Machine-learning estimates, not calculations

Calculations on bismuth hopping via vacancies in ZrN in Fm-3m (rock-salt, on Zr's site, paired with a vacancy of Zr) with ML-r2SCAN yield a rate-limiting migration barrier of 3.87 eV.
With ML-estimated HSE06, we obtain for a complex of Mg replacing a Si atom and a W atom occupying a Zr site in zircon-type ZrSiO4 an energy lowering upon pairing, Mg_Si(-2) + W_Zr(0) → Mg_Si–W_Zr(-2) of 0.34 eV.
Calculations on Pd on Ge's site next to Te on Ge's site in diamond-cubic Ge in Fd-3m with surrogate HSE06 yield a fixed-charge binding energy for Pd_Ge(0) + Te_Ge(+2) → Pd_Ge–Te_Ge(+2) of 0.64 eV.
With surrogate HSE06, we obtain for Ga on C's site next to N on C's site in cubic diamond (C) (remark: shallow levels aren't counted) a transition level above valence band (0/-1) of 4.8 eV.
With estimated HSE06, we obtain for Ta substituting for Si paired with Y substituting for Si in zinc-blende SiGe in F-43m (an ordered alloy) (remark: shallow levels aren't counted) a ε(0/-1) − E_V of 0.96 eV.
With estimated HSE06, we obtain for a vacant calcium site beside an Al_Ca substitution in cubic CaF2 a defect-pair binding energy for Al_Ca(+1) + v_Ca(0) → Al_Ca–v_Ca(+1) of 0.57 eV.
With ML-estimated HSE06, we obtain for interstitial Cu next to interstitial Li in rutile GeO2 a complex binding energy, Cu_i(+1) + Li_i(+1) → Cu_i–Li_i(+2) of 0 eV.
With ML-HSE06, we obtain for a nearest-neighbor pair of a Sc atom occupying a Si site and substitutional B on the Si sublattice in β-Si3N4 a stabilization energy of the pair in B_Si(0) + Sc_Si(0) → B_Si–Sc_Si(0) of 1.04 eV.
With ML-predicted HSE06, we obtain for one C atom in place of a host O atom in the first coordination shell of a single Cu atom replacing Hf in HfZrO4 in Pc (an ordered alloy) a binding energy of the neutral pair of 7.09 eV.
Calculations on B on Si's site next to interstitial Cl in 4H-SiC with estimated HSE06 (remark: shallow levels aren't counted) yield a transition level above valence band (+1/0) of 0.03 eV.
With estimated HSE06, we obtain for the nearest-neighbour configuration of Te occupying one O site and one H atom in an interstitial position in α-Al2O3 (remark: shallow levels aren't counted) a ε(+1/-1) − E_V of 5.67 eV.
With surrogate HSE06, we obtain for the Ga-on-O substitution as a nearest neighbour of the P_In substitutional defect in bixbyite In2O3 a defect-pair binding energy for Ga_O(+1) + P_In(+2) → Ga_O–P_In(+3) of 1.21 eV.